According to ML-HSE06, a Ga dopant on a Ge site in tetragonal Ba2GeS10Sb4 in P42/mbc (remark: further charges may be stable) has a trap level Et − Ev (0/1−) of 0.06 eV.
According to ML-r²SCAN, largely disordered LuZr/a-Al2O3 (remark: a learned potential made the glass; this method failed a lab check) has an effective work function of 3.36 eV.
At the ML-HSE06 level, VSCl in Ccce shows a predicted Eg of 1.81 eV.
According to ML-r²SCAN, Sr3AcSb2N in Immm has an optical permittivity ε_opt of 8.8.
According to ML-HSE06, monoclinic Po10Si3 in C2 has a predicted Eg of 0.69 eV.
According to ML-r²SCAN, trigonal GeO4Sr2 in P-3m1 has a me* of 0.44 mₑ.
At the ML model of a dielectric-dependent hybrid with spin–orbit coupling level, the BiSc0.5Al0.5O3/KTaO3 interface on a (001) Ba0.5Sr0.5Sn0.5Ge0.5O3 substrate (remark: this method failed a lab check) shows a VBO (BiAl0.5Sc0.5O3 − KTaO3) of 0.70 eV.
According to ML-HSEsol, tetragonal Cd4In4Mg7SbTe16 in I-4 has a predicted Eg of 0.42 eV.